Surrogate-model predictions

ML-predicted HSE06 gives a defect pair of Mo substituting for Hf and F substituting for O in monoclinic hafnium oxide [P21/c] a pairing energy for E_F at the CBM (isolated defects minus complex) of 0.89 eV. ML-estimated r2SCAN predicts that migration of the Ru interstitial in cuprite cuprous oxide (net charge 0) has a migration barrier of 0.73 eV. surrogate HSE06 predicts that a defect pair of Ga substituting for Si and Be substituting for Si in alpha-quartz silica [P3221] (remark: shallow levels aren't counted) has a (+/0) defect level below the bottom of the conduction band of 7.51 eV. surrogate r2SCAN predicts that Sn migration by the interstitial mechanism in Al2O3 [C2/m] (θ-phase, charge +2) has a migration barrier of 1.23 eV. estimated HSE06 predicts that a defect pair of Mg substituting for In and Li substituting for In in bixbyite indium oxide [Ia-3] has a pairing energy for neutral defects (isolated defects minus complex) of 1.18 eV. ML-predicted r2SCAN gives migration of the Br interstitial in hexagonal lanthanum oxide (triply positive) a migration barrier of 1.45 eV. ML-predicted HSE06 predicts that a defect pair of Na substituting for Ga and In substituting for Ga in zinc blende gallium phosphide [F-43m] has a pairing energy for In_Ga[0] + Na_Ga[−] ⇌ (In_Ga–Na_Ga)[−] (isolated defects minus complex) of 0.04 eV. surrogate r2SCAN gives Se migration by the interstitial mechanism in BeO [P63mc] (wurtzite, charge 0) a migration barrier of 1.44 eV. ML-estimated HSE06 predicts that Sn on Ga's site next to interstitial Ga in β-Ga2O3 [C2/m] (remark: shallow levels aren't counted) has a (4+/2+) defect level below the bottom of the conduction band of 1.08 eV. estimated HSE06 gives a defect pair of F at an interstitial site and a substitutional Sn impurity in cubic diamond (carbon) a pairing energy for E_F at the CBM (isolated defects minus complex) of 0.04 eV. ML-HSE06 gives a defect pair of Na at an interstitial site and a missing C atom in 4H-silicon carbide (remark: shallow levels aren't counted) a (2+/+) defect level above the top of the valence band of 1.15 eV. surrogate HSE06 gives a defect pair of F substituting for O and Ba substituting for Y in C-type yttrium oxide a pairing energy for Ba_Y[−] + F_O[+] ⇌ (Ba_Y–F_O)[0] (isolated defects minus complex) of 0.6 eV. ML-HSE06 gives a defect pair of Cu at an interstitial site and Cl at an interstitial site in wurtzite zinc oxide [P63mc] a pairing energy for neutral defects (isolated defects minus complex) of -0.23 eV. surrogate HSE06 gives a defect pair of a missing O atom and As substituting for N in sinoite (disilicon dinitride oxide) (remark: shallow levels aren't counted) a (0/−) defect level above the top of the valence band of 5.35 eV. ML-estimated HSE06 predicts that a defect pair of In substituting for Zn and Cu substituting for Zn in zinc blende ZnSe has a pairing energy for E_F at the VBM (isolated defects minus complex) of 0.05 eV. surrogate HSE06 predicts that diffusion of Sc-site Sr via Sc vacancies in bixbyite scandium oxide (net charge -4) has a migration barrier of 2.78 eV. ML-HSE06 predicts that diffusion of O-site Te via O vacancies in garnet YAG (doubly positive) has a migration barrier of 2.78 eV. ML-HSE06 predicts that a defect pair of Zr substituting for Zn and N substituting for Te in cubic zinc telluride has a pairing energy for N_Te[−] + Zr_Zn[2+] ⇌ (N_Te–Zr_Zn)[+] (isolated defects minus complex) of 1.03 eV. estimated HSE06 gives migration of the B interstitial in bulk 2H-tungsten diselenide (singly positive) a migration barrier of 1.18 eV. ML-estimated r2SCAN gives migration of the Bi interstitial in rutile germanium dioxide (net charge +5) a migration barrier of 2.16 eV. ML-HSE06 gives a defect pair of F at an interstitial site and C at an interstitial site in tetragonal strontium titanate a pairing energy for C_i[−] + F_i[−] ⇌ (C_i–F_i)[2−] (isolated defects minus complex) of 0.23 eV. estimated HSE06 gives a defect pair of Cu at an interstitial site and a substitutional Be impurity in diamond-cubic germanium [Fd-3m] a pairing energy for E_F at the CBM (isolated defects minus complex) of 0.77 eV. ML-predicted HSE06 gives a defect pair of Cu substituting for Hf and Ag substituting for Hf in HZO [Pc] (alloy in an ordered configuration) a pairing energy for Ag_Hf[3−] + Cu_Hf[3−] ⇌ (Ag_Hf–Cu_Hf)[6−] (isolated defects minus complex) of -0.86 eV. estimated HSE06 gives a defect pair of vanadium at an interstitial site and Nb substituting for Sn in tetragonal tin monoxide (remark: shallow levels aren't counted) a (2+/+) defect level above the top of the valence band of 0.6 eV. ML-estimated HSE06 predicts that a defect pair of Ta substituting for Ca and P substituting for F in α-calcium fluoride (remark: shallow levels aren't counted) has a (−/2−) defect level above the top of the valence band of 8.87 eV. ML-HSE06 gives migration of the Ga interstitial in diamond-cubic silicon (net charge 0) a migration barrier of 1.13 eV. ML-estimated HSE06 predicts that a defect pair of Ca substituting for Zr and B substituting for Zr in monoclinic zirconia [P21/c] has a pairing energy for neutral defects (isolated defects minus complex) of 1.45 eV. ML-HSE06 predicts that a defect pair of F at an interstitial site and K substituting for Ga in wurtzite gallium nitride [P63mc] (remark: shallow levels aren't counted) has a (+/0) defect level above the top of the valence band of 0.69 eV. ML-predicted r2SCAN gives migration of the Hf interstitial in zinc blende gallium antimonide (doubly positive) a migration barrier of 1.6 eV. ML-HSE06 predicts that N migration by the vacancy mechanism in AlAs [F-43m] (zinc-blende, on As's site, paired with a vacancy of As, charge -2) has a migration barrier of 2.65 eV. ML-predicted r2SCAN predicts that S migration by the interstitial mechanism in SnO2 [P42/mnm] (rutile, charge 0) has a migration barrier of 0.57 eV. ML-estimated HSE06 predicts that a defect pair of Cu at an interstitial site and Sb substituting for Si in zirconium silicate [I41/amd] (remark: shallow levels aren't counted) has a (3+/2+) defect level above the top of the valence band of 1.61 eV.